Y2Mg3Cu4 (space group C2/m), (001) surface
functional: ML-r²SCAN+rVV10
surface formation energy: 1.08 J/m²

Cd2SiO4 (space group I-42d), Si and Cd on each other's sites, charge: 0
functional: ML-DFT (r2SCAN)
close anti-site pair energy: 3.98 eV

Hf(CN$_2$)F$_2$ (space group C2/c)
functional: ML-DFT (r2SCAN)
electron effective mass m*: 1.38 m_e

two-layer AuOCl slab
functional: ML-r²SCAN+rVV10
remark: this method failed a lab check
work of adhesion (W$_{ad}$): 0.257 J/m²

Al$_7$GeCAs$_7$S$_{32}$($\bar{1}$11) surface (space group P1)
functional: ML-DFT (r2SCAN)
surface formation energy: 0.29 J/m²

β-Al$_{1.5}$In$_{0.25}$Ga$_{0.25}$O$_3$/β-Ga$_{0.75}$Al$_{1.25}$O$_3$ heterojunction on β-Al$_{0.5}$Ga$_{1.5}$O$_3$(010)
functional: an ML model of a dielectric-dependent hybrid + spin-orbit coupling
remark: this method failed a lab check
valence band lineup (first layer measured from the second layer): -0.13 eV

Nb$_6$Mg$_7$ (space group R$\bar{3}$m), neutral magnesium monovacancy, Mg-rich conditions
functional: ML-DFT (r2SCAN)
ΔE$_f$: 1.62 eV

glassy gallium silicon zinc tin oxide (Si/(Ga+Si+Zn+Sn) = 0.23, Zn/(Ga+Si+Zn+Sn) = 0.2, Sn/(Ga+Si+Zn+Sn) = 0.2)
functional: ML-DFT (r2SCAN)
remark: a learned potential made the glass
static dielectric constant: 10.3

DyWO$_4$Br (space group P$\bar{1}$)
functional: ML-r²SCAN and HSE06
ε$_s$: 9.1

Nd$_2$Si$_2$GeB$_2$O$_{12}$ (space group Pbcn)
functional: ML-DFT (r2SCAN)
ε$_∞$ (r2SCAN): 3.27

Pt$_3$Te$_4$(0001) (R$\bar{3}$m)/SrO$_2$(001) (I4/mmm) stack
functional: ML-r²SCAN+rVV10
remark: this method failed a lab check
ideal work of separation (W$_{sep}$): 0.37 J/m²

β-Al$_{0.75}$In$_{0.5}$Ga$_{0.75}$O$_3$/β-AlGa$_{0.5}$In$_{0.5}$O$_3$ heterojunction on β-Ga$_2$O$_3$(010)
functional: an ML model of a dielectric-dependent hybrid + spin-orbit coupling
remark: this method failed a lab check
valence band lineup (first layer measured from the second layer): 0.09 eV